# Estimates from a network trained on simulations for known or invented materials (not simulated directly)

We ran ML-HSE06 on MgGa2Te4 (I-4) and found that its electronic permittivity is 7.4.
We ran ML-r2SCAN+rVV10 with HSE06 band edges on Se on Br's site in Nb3SBr7 (P3m1) (in the growth that favours it most) (remark: further charges may be stable) and found that its formation energy with Fermi level in mid gap is 0.5 eV.
When N on S's site in AgCd2InS4 (I-42m) is calculated with ML-r2SCAN+rVV10 with HSE06 band edges (remark: further charges may be stable), the transition level above valence band (0/-1) is 0.7 eV.
When Y(0001) on LaInO3(010) (orthorhombic perovskite structure) is calculated with ML-r2SCAN+rVV10 with HSE06 band edges, the electron barrier is 0.8 eV.
We ran ML-r²SCAN on Cs$_3$LiTe$_2$O$_8$ (P$\bar{3}$m1) and found that its energy of formation is -1.5 eV/atom.
When CaCl$_2$(100) [Pnnm] on a MoTe$_2$(001) [P2$_1$/m] substrate is calculated with ML-r2SCAN+rVV10 (remark: this method failed a lab check), the work of separation is 0.2 J/m².
When CaCu$_3$MnRu$_3$O$_{12}$ (R$\bar{3}$) is calculated with ML-r²SCAN, the estimated band gap is 0.0 eV.
We ran ML-r2SCAN+rVV10 on amorphous Ga$_2$O$_3$-In$_2$O$_3$-SiO$_2$-ZnO (24.2 mol% SiO$_2$, 14.5 mol% ZnO and 12.9 mol% In$_2$O$_3$, balance Ga$_2$O$_3$) (remark: a learned potential made the glass) and found that its density is 5.0 g/cm³.
When a (001)-oriented surface of Cs$_2$Cu(H$_2$P$_2$O$_7$)$_2$·2H$_2$O (P$\bar{1}$) (from the bulk band edges) is calculated with ML-HSE06, the ionization energy is 7.7 eV.
We ran ML-r²SCAN on the interface between Eu and AlP(110) and found that its interface energy is -1.5 J/m².
We ran ML-r²SCAN on LaSc$_4$ (Imma) and found that its plasma frequency is 2.0 eV.
When Mg$_4$Se$_3$S (R3m) is calculated with ML-r²SCAN, the mean electron mass is 0.25 m_e.
We ran ML-r2SCAN+rVV10 on SrPa$_{13}$TaS$_{13}$ (Cmcm) and found that its energy of formation is -1.6 eV/atom.
We ran ML-r²SCAN on the a-SiO$_2$–crystalline RuW interface (remark: a learned potential made the glass) and found that its unrelaxed work of separation is 1.5 J/m².
When two-layer ZrSe$_5$ is calculated with ML-r2SCAN+rVV10 (remark: this method failed a lab check), the work of separation is 0.27 J/m².
When Y$_3$In$_2$P (Cmcm) is calculated with ML-r²SCAN, the energy of formation is -1.0 eV/atom.